Compound, Symmetry, Theory, Bulk elastic modulus [GPa]
orthorhombic GaO₄Sb, "Pnc2, No. 30", ML-r2SCAN+rVV10, 213
tetragonal As₇In₈PS₃₂, "P4̄, No. 81", ML-r2SCAN+rVV10, 23.6
orthorhombic Al₃Pt₅, "Cmmm, No. 65", ML-r2SCAN, 222
MgTiCu2Bi2, I-42d, ML-r2SCAN, 79
tetragonal Cr₂HfO₆, "P4₂/mnm, No. 136", ML-r2SCAN+U, 233
rhombohedral CuPd₄Sn₂Sr, "R3̄m, No. 166", ML-r2SCAN, 83
tetragonal BeIn₂Se₄, "I4̄2m, No. 121", ML-r2SCAN+rVV10, 42.0
tetragonal Ba₅Co₁₈, "P4/mmm, No. 123", ML-r2SCAN+rVV10, 52
hexagonal Ge₄Se₃Te, "P6₃mc, No. 186", ML-r2SCAN+rVV10, 30.9
Mn2ZnFeN4, C2/m, ML-PBEsol, 245
rhombohedral Co₃Si₇Y, "R3̄c, No. 167", ML-PBEsol, 169
orthorhombic O₄Ti₂V, "Cmmm, No. 65", ML-r2SCAN+U, 170